AlSb/In0.3125Al0.0625Ga0.625As heterojunction on a (001) GaSb substrate by ML-HSE06 + SOC (remark: this method failed a lab check) => valence-band edge of AlSb above that of In0.3125Al0.0625Ga0.625As -0.03 eV